These calculated values have been blurred a little, so none is exact

- monoclinic ordered Hf<sub>0.5</sub>Zr<sub>0.5</sub>O<sub>2</sub> (Pc, monoclinic), Al<sub>Zr</sub>-C<sub>O</sub>, ordered alloy phase: approximate HSE06 hybrid DFT transition level above valence band (0/-3) 3.6 eV